These calculated values have been blurred a little, so none is exact.

Question: For the (P_S + Cl_S) complex in 2H-MoS₂, what is the binding energy for neutral defects (positive if bound) in approximate HSE06? Answer: about 1.76 eV.
Entry for N migration by the interstitial mechanism in ZrO2 (P42/nmc, tetragonal, charge -3) (remark: With this defect the whole of the smaller supercell can distort from the tetragonal structure, and fall in r2SCAN by 1.6 eV; The lowest form's or the saddle's largest moves, in the smaller cell and then in HSE06, add up to over 0.8 Å, so HSE06's value is less sure): approximate r²SCAN migration barrier for 3D percolation = 1.1 eV.
Approximate HSE06 puts the trap depth Ec − Et (0/-1) for the (Vac_Si + P_Si) complex in α-quartz SiO₂ (remark: P_Si–v_Si(-1) has rearranged away from the named sites; the host may rearrange around P_Si–v_Si(-1)) at 4.7 eV.
As for the Ca₂Sn(101) [Pnma]/Ga₃PO₇(112̄0) [R3m] interface, the valence-band offset (Ca₂Sn minus Ga₃PO₇) with approximate r2SCAN+rVV10 with HSE06 band edges comes out at 4.5 eV.
